These calculated values have been blurred a little, so none is exact.

For the interface segregation energy with respect to a bulk-like site in GaAs for P in place of As at the interface of In0.25Ga0.75As on GaAs(001) (0.78×10¹⁴ per cm²), the approximate r2SCAN meta-GGA value is -0.01 eV.
[approximate r2SCAN meta-GGA] The interface segregation energy with respect to a bulk-like site in AlAs for an interstitial fluorine atom at the interface of AlAs grown on (001)-oriented GaAs (1.56×10¹⁴ cm⁻²) is -0.08 eV.
With the approximate HSE06 hybrid DFT functional, the impurity energy at the interface relative to the Si interior for substitutional Mg on the Si site at the GaP/Si(001) interface (1.69×10¹⁴ cm⁻²) works out to about -1.6 eV.
According to approximate HSE06 hybrid DFT, the interface segregation energy with respect to a bulk-like site in Al₀.₂₅Ga₀.₇₅As for N in place of As at the interface of Al0.25Ga0.75As on GaAs(001) (1.56×10¹⁴ per cm²) equals about -0.07 eV.
We report the approximate HSE06 hybrid DFT interface segregation energy with respect to a bulk-like site in GaAs for O replacing As at the interface between Al₀.₅Ga₀.₅As and the GaAs(001) substrate (1.56×10¹⁴ cm⁻²) as -1.06 eV.
At the approximate r2SCAN meta-GGA level, the interface segregation energy with respect to a bulk-like site in GaAs for substitutional Si on the Al or Ga site at the AlAs/GaAs(001) heterointerface (1.56×10¹⁴ cm⁻²) is about -0.05 eV.
This section concerns C in place of Ge or Si at the interface of Si0.5Ge0.5 on Si(001) (1.69×10¹⁴ per cm²) (remark: the alloy is an ordered stand-in), whose impurity energy at the interface relative to the Si interior in approximate HSE06 hybrid DFT is about 0.00 eV.
Within the approximate HSE06 hybrid DFT approximation, the interface segregation energy with respect to a bulk-like site in Si₀.₇₅Ge₀.₂₅ for Br in an interfacial interstitial site of the Si₀.₇₅Ge₀.₂₅/Si(001) heterostructure (1.69×10¹⁴ cm⁻²) (remark: the alloy is an ordered stand-in) takes the value about 0.03 eV.
For the interface segregation energy with respect to a bulk-like site in GaAs for substitutional Ge on the Ga or In site at the In₀.₂₅Ga₀.₇₅As/GaAs(001) heterointerface (1.56×10¹⁴ cm⁻²), the approximate r2SCAN meta-GGA value is about -0.1 eV.
Modelling O replacing N at the interface between Al₀.₂₅Ga₀.₇₅N and the GaN(0001) substrate (2.85×10¹⁴ cm⁻²) with approximate HSE06 hybrid DFT, one finds that the interface segregation energy with respect to a bulk-like site in Al₀.₂₅Ga₀.₇₅N is -0.05 eV.
Approximate r2SCAN meta-GGA | the Cl interstitial at the interface between Ge and the Si(110) substrate (0.8×10¹⁴ cm⁻²) (remark: another sort of site lies lower) | impurity energy at the interface relative to the Ge interior | 0.01 eV
With exchange and correlation described by approximate HSE06 hybrid DFT, the interface segregation energy with respect to a bulk-like site in In₀.₅Al₀.₅As for Sb in place of As or P at the interface of In0.5Al0.5As on InP(001) (1.43×10¹⁴ per cm²) is -0.1 eV.
For the interface segregation energy with respect to a bulk-like site in Si₀.₇₅Ge₀.₂₅ for Na in an interfacial interstitial site of the Si₀.₇₅Ge₀.₂₅/Si(001) heterostructure (1.69×10¹⁴ cm⁻²) (remark: the alloy is an ordered stand-in), the approximate r2SCAN meta-GGA value is -0.02 eV.
Estimated impurity energy at the interface relative to the Ge interior for Cu in an interfacial interstitial site of the GaAs/Ge(001) heterostructure (1.55×10¹⁴ cm⁻²) (remark: another sort of site lies lower) (approximate r2SCAN meta-GGA): about -0.05 eV.
